Crystal  Symmetry  Method  Phonon-limited resistivity at 300 K [μΩ cm]
Pt₃Zr₂  Fdd2  ML-r2SCAN meta-GGA  61
Ir₃Mg₂Ru₁₁Zr₁₂  Pmmm  ML-DFT (PBEsol)  8.1
AsFe₉Sb  Pm-3m  ML-PBEsol+SOC  36.5
Ge₂N₂Si₆Ta₃Ti₈  P6₃/mmc  ML-r2SCAN meta-GGA  73
Au₆SiSr₂  Fm-3m  ML-r2SCAN meta-GGA  24.7
NbSbZr  Pnma  ML-r2SCAN meta-GGA  42.0
Au₈ScZn₄  I4/mmm  ML-r2SCAN meta-GGA  19.2
Ba3Cd2C  Imma  ML-r2SCAN meta-GGA  96